Estimates for ideal, clean interfaces

When I4/m Nb5Se4(110) on Pm-3m ThRh3(110) is calculated with surrogate r2SCAN+rVV10, the interfacial work of separation is 2.58 J/m^2.
We ran surrogate r2SCAN+rVV10 on a tetragonal TiGa3(001)/orthorhombic OsAs2(010) junction (remark: this method failed a lab check: work of separation) and found that its interfacial work of separation is 2.6 J/m^2.
When a monoclinic GdTaO4(010)/tetragonal K2PdCl4(100) junction is calculated with surrogate r2SCAN+rVV10, the interfacial work of separation is 0.25 J/m^2.
We ran surrogate r2SCAN+rVV10 on Cmmm Ta5B6(111) on Pm-3m CoAl(100) and found that its interfacial work of separation is 5.49 J/m^2.
When a cubic HoMg(100)/orthorhombic TiB(101) junction is calculated with surrogate r2SCAN+rVV10, the interfacial work of separation is 3.32 J/m^2.
When a cubic Po(100)/tetragonal MoSi2(001) junction is calculated with surrogate r2SCAN+rVV10, the interfacial work of separation is 1.73 J/m^2.
When Pmmn RuB2(110) on R-3m NaTmS2(10-14) is calculated with surrogate r2SCAN+rVV10 (remark: this method failed a lab check: work of separation), the interfacial work of separation is 1.34 J/m^2.
We ran surrogate r2SCAN+rVV10 on a tetragonal Cu2CdSnTe4(001)/cubic RbMnF3(100) junction and found that its interfacial work of separation is 0.49 J/m^2.
We ran surrogate r2SCAN+rVV10 on a hexagonal TaGe2(10-10)/tetragonal ZnCN2(110) junction (remark: this method failed a lab check: work of separation) and found that its interfacial work of separation is 1.29 J/m^2.
When a cubic LaRu2(100)/rhombohedral NaTmS2(10-14) junction is calculated with surrogate r2SCAN+rVV10 (remark: this method failed a lab check: work of separation), the interfacial work of separation is 1.65 J/m^2.
When a cubic ErMg(100)/tetragonal Zr3Te(100) junction is calculated with surrogate r2SCAN+rVV10, the interfacial work of separation is 2.34 J/m^2.
When Fd-3m LaPt2(111) on P63/mmc Ta2GaC(0001) is calculated with surrogate r2SCAN+rVV10, the interfacial work of separation is 3.65 J/m^2.
When a hexagonal Os(10-11)/tetragonal W5Si3(100) junction is calculated with surrogate r2SCAN+rVV10, the interfacial work of separation is 4 J/m^2.
When a cubic Pt(111)/cubic Li2O(111) junction is calculated with surrogate r2SCAN+rVV10 (remark: this method failed a lab check: work of separation), the interfacial work of separation is 0.9 J/m^2.
We ran surrogate r2SCAN+rVV10 on a cubic ScSb(100)/orthorhombic Cs2Se3(010) junction (remark: this method failed a lab check: work of separation) and found that its interfacial work of separation is 0.32 J/m^2.
When an orthorhombic Ca2SnO4(010)/cubic RbCl(100) junction is calculated with surrogate r2SCAN+rVV10, the interfacial work of separation is 0.67 J/m^2.
When a cubic Cu(100)/orthorhombic RuGa2(111) junction is calculated with surrogate r2SCAN+rVV10 (remark: this method failed a lab check: work of separation), the interfacial work of separation is 2.86 J/m^2.
When P3112 V6C5(0001) on P63mc PbI2(0001) is calculated with surrogate r2SCAN+rVV10 (remark: this method failed a lab check: work of separation), the interfacial work of separation is 0.63 J/m^2.
When CoAl(110)/4H-type SiC(10−10) is calculated with surrogate r2SCAN+rVV10 (remark: this method failed its lab check), the interfacial work of separation is 2.97 J/m^2.
When a cubic HgF2(111)/cubic Mg2GeO4(110) junction is calculated with surrogate r2SCAN+rVV10, the interfacial work of separation is 2.45 J/m^2.
When a tetragonal Hf5Te4(110)/tetragonal TaP(001) junction is calculated with surrogate r2SCAN+rVV10, the interfacial work of separation is 2.59 J/m^2.
We ran surrogate r2SCAN+rVV10 on a cubic GaP(110)/rhombohedral LaAlO3(11-20) junction and found that its interfacial work of separation is 1.31 J/m^2.
When an orthorhombic Zr3AlN(001)/orthorhombic CdP2(110) junction is calculated with surrogate r2SCAN+rVV10 (remark: this method failed a lab check: work of separation), the interfacial work of separation is 2.12 J/m^2.
We ran surrogate r2SCAN+rVV10 on F-43m AlAs(110) on I4/mmm Sr2TiO4(001) and found that its interfacial work of separation is 1.1 J/m^2.
When a cubic TiRe(110)/cubic TaN(100) junction is calculated with surrogate r2SCAN+rVV10, the interfacial work of separation is 4.09 J/m^2.
When a hexagonal MoP(10-10)/cubic Na2Te(111) junction is calculated with surrogate r2SCAN+rVV10 (remark: this method failed a lab check: work of separation), the interfacial work of separation is 0.51 J/m^2.
When an orthorhombic Mo2C(010)/hexagonal MgTe(10-10) junction is calculated with surrogate r2SCAN+rVV10 (remark: this method failed a lab check: work of separation), the interfacial work of separation is 1.7 J/m^2.
When a tetragonal Mo5Si3(110)/orthorhombic AgCuS(001) junction is calculated with surrogate r2SCAN+rVV10 (remark: this method failed a lab check: work of separation), the interfacial work of separation is 2.95 J/m^2.
When Pm-3m MgPd(100) on P63/mmc CuScO2(10-10) is calculated with surrogate r2SCAN+rVV10 (remark: this method failed a lab check: work of separation), the interfacial work of separation is 1.27 J/m^2.
We ran surrogate r2SCAN+rVV10 on P63/mmc Ta2AlC(0001) on Pnnm RuSb2(010) (remark: this method failed a lab check: work of separation) and found that its interfacial work of separation is 2.99 J/m^2.
When a tetragonal CrO2(100)/cubic YSe(100) junction is calculated with surrogate r2SCAN+rVV10, the interfacial work of separation is 2.77 J/m^2.
We ran surrogate r2SCAN+rVV10 on a tetragonal SrS2(112)/rhombohedral KSmS2(10-14) junction and found that its interfacial work of separation is 0.6 J/m^2.